| Compound | Symmetry | System | Functional | Remark | Result |
|---|---|---|---|---|---|
| (2-1-11)-oriented Th6CN2 surface | P-31m, no. 162 | - | ML-r²SCAN | - | electron work function 2.93 eV |
| BL PuHTe | - | - | ML-r²SCAN+rVV10 | this method failed a lab check | work of adhesion (W_ad) 0.365 J/m2 |
| Mg2MnO4 | I41/acd | Mg migration by the vacancy mechanism, charge: 2, path: the easiest | ML-HSE06 on a learned potential's paths | - | migration energy barrier 0.83 eV |
| YTaZn5Cr5 | P-4m2 | - | ML-r²SCAN | - | B_0 96 GPa |
| Ag2CdGeTe2Se2 | C2 | - | ML-r²SCAN+rVV10 | without LO-TO splitting | ω_max(Γ) 257 cm^-1 |
| Sr2Zr3O8 | C2/m, no. 12 | N replacing O | ML-HSE06 | further charges may be stable | (-/0) charge transition level above the VBM 1.99 eV |
| LaTa2Co9 | R-3m, no. 166 | neutral vacant Ta site, Ta-rich | ML-r²SCAN | - | E_f 2.13 eV |
| glassy Al–Si–Hf–O–N (26.5 at.% Al, 11.2 at.% Si, 2.4 at.% Hf, 45.5 at.% O and 14.4 at.% N) | - | - | ML-r²SCAN+rVV10 | a learned potential made the glass | ΔE_f -2.67 eV/atom |
| Gd6N3S4Cl | Cc, no. 9 | - | ML-HSE06 | - | estimated VBM–CBM gap 2.80 eV |
| SrGa5 | P6/mmm | (20-21) surface | ML-RPBE | - | adsorption energy of COOH calculated with the RPBE functional -0.59 eV |
| In0.4375Ga0.5625As/GaAs0.5Sb0.5 on AlAs0.5625Sb0.4375(001) | - | - | ML-HSE06 with spin–orbit coupling | this method failed a lab check | conduction-band offset (GaAs0.5Sb0.5 minus In0.4375Ga0.5625As) 0.44 eV |
| GeS monolayer/NiTe2 interface | - | - | ML-r²SCAN+rVV10 | - | ideal work of separation (unrelaxed) 0.36 J/m2 |
| glassy SiCN:H (40 at.% Si, 20 at.% C, 28 at.% N and 12 at.% H, ρ = 2.905 g/cm³) | - | - | ML-r²SCAN | a learned potential made the glass | ε(0) 9.3 |
| Y3Pd12Sb | P4/mmm, no. 123 | - | ML-r²SCAN | - | modulus of elasticity in shear 55 GPa |
| Ag (111)/CaZrO3 (001) stack | - | - | ML-r²SCAN+rVV10 with HSE06 band edges | - | n-type Schottky barrier height 2.10 eV |
| RaS | Fm-3m | Ra migration by the vacancy mechanism, charge: 2, path: the easiest | ML-HSE06 on a learned potential's paths | - | migration energy barrier 1.48 eV |
| Ni4IrRh3Cl5F15 | P-1 | - | ML-HSE06 | - | high-frequency dielectric constant 3.30 |
| ZnAs2Br | P21/c, no. 14 | - | ML-r²SCAN | - | B_0 20.1 GPa |
| Y3Pd4Hg | R-3m | (10-11) surface | ML-r²SCAN | - | surface energy 1.23 J/m2 |
| tetragonal NdOBr (001)/rhombohedral LaAlO3 (10-14) heterojunction | - | - | ML-r²SCAN+rVV10 with HSE06 band edges | 4f levels left out | valence-band offset (NdOBr minus LaAlO3) -0.19 eV |
| PdTi3O | Pm-3m | - | ML-r²SCAN | - | ρ(300 K) 49 uOhm cm |
| GaN (0001) with a La3Sn7 overlayer | - | - | ML-r²SCAN | - | interfacial energy per unit area (γ_int) 0.96 J/m2 |
| glassy AsSbSe (atomic ratio As:Sb:Se = 33:24:43) | - | - | ML-r²SCAN+rVV10 | a learned potential made the glass | mass per unit volume 5.00 g/cm³ |
| amorphous Pb45H48C7 at 1.536 g/cm³ | - | - | ML-r²SCAN+rVV10 | a learned potential made the glass | ΔE_f -0.07 eV/atom |
| (20-1)-oriented strontium chromite surface | C2/m, no. 12 | - | an ML model of the study of adsorption in HSE06 (starting from r²SCAN's structures) | - | energy of adsorption of CO from the Heyd–Scuseria–Ernzerhof (HSE06) functional -0.65 eV |
| Al3ZnCdFeO8 | I4122, no. 98 | - | ML-r²SCAN+U | - | m_h* 4.6 mₑ |
| Rb3SbS3 | Fmm2, no. 42 | - | ML-r²SCAN | - | static relative permittivity 7.3 |
| FeAsTe | Pbca, no. 61 | As self-interstitial, in the growth that favours it most | ML-r²SCAN with HSE06 band edges | further charges may be stable | defect formation enthalpy with the Fermi energy at midgap 3.44 eV |
| Y11GaW12O48 | Cm, no. 8 | Ga–W exchange defect, charge: 0 | ML-r²SCAN+U | - | ΔE for site exchange of a nearby atom pair 1.04 eV |
| (010)-oriented La2UO6 surface | Cmc21, no. 36 | - | ML-r²SCAN | - | ionization potential 6.17 eV |
| Im-3m Na(110) on P21/c NdCuS2(001), fit 2 | - | - | ML-r²SCAN+rVV10 with HSE06 band edges | this method failed a lab check; 4f levels left out | n-type Schottky barrier height 0.28 eV |
| Zr9Ti6N5 | Pm | - | ML-r²SCAN | - | formation energy from the elements -1.03 eV/atom |